Machine-learning estimates, not calculations

Within surrogate HSE06, a lithium atom at an interstitial site beside a La_Si substitution in Si-I (remark: shallow levels aren't counted) is found to have a transition level below conduction band (+1/0) of 0.77 eV.